At the ML-DFT (r2SCAN) level, ZnMoN2 (P63/mmc) shows a 13 component of the elastic stiffness tensor in Voigt notation of 126 GPa.
At the ML-r²SCAN+U and HSE06 level, MnCrTiO7 (P-3) shows a wavenumber of the highest-lying longitudinal polar phonon of 989 cm^-1.
At the ML-DFT (r2SCAN) level, Ca2Si7Sb3Pd5 (Pmn21) shows an optical dielectric constant (real part, 633 nm) of 9.4.
According to ML-r²SCAN+rVV10, Ca2SiO4(010) covered by SnSe(010) [Cmcm] has an interface dipole potential step ΔV of 1.37 eV.
At the ML-DFT (r2SCAN) level, Ru20Ge3B6 (Fm-3m) shows a saturation magnetization of 0.062 T.
According to ML-DFT (r2SCAN), Pd3CuP8 (R-3) has a cohesive energy per atom with spin-orbit coupling (SOC) of 3.97 eV atom⁻¹.
At the ML-DFT (r2SCAN) level, Sr5AuP (P2_1/m) shows a solar absorptance αs (opaque) of 55.7 %.
At the ML-r²SCAN+rVV10 level, C6H14N2O9 (C2/c) shows a cell volume per atom of 8.23 Å^3/atom.